Estimates, from a fitted model

ML-estimated thermal conductivity [W/(m K)]
Na0.4Se0.6, 1.0
ordered Na1.5K0.5S, 3.6
LiAlF4, 7.0
B4.066Hg0.214C0.66Si0.06, 23
Al0.4Ga0.6As, 13
Hg0.91Cd0.09Te, 1.0
FeSi3, 10
Al6Er2S16Sr3Zn, 1.0
P2CrO6, 5.7
Er2Ge6Lu2O21Yb2, 3.6
Be2ClF5, 3.6
LaPTaO, 5.6
Na2Hg3Se4, 0.48
Gd2MgSiAs4, 2.5
Ge3Ni2Se3, 5.6
Ca6Mg3Si3P10, 2.7
AlGeTe3, 1.1
GdTl7Ge6Se17, 0.41
BaEuGe2O6, 2.1
Zr6.22Ni0.7154In0.0146Te2.05, 10
Ga2Ir2O7, 10
Ca0.86Ba0.14F2 (#225), 4.6
KAg2I3, 0.19
Zn2SiSe4, 2.3